Surrogate-model predictions

Crystal	Space group	System	Method	Binding energy (positive if they attract) (Fermi level at the conduction band's bottom) [eV]
HfO2	Pca21	Cd on the Hf sublattice as a nearest neighbour of one Ti atom in place of a host Hf atom	surrogate HSE06	-0.49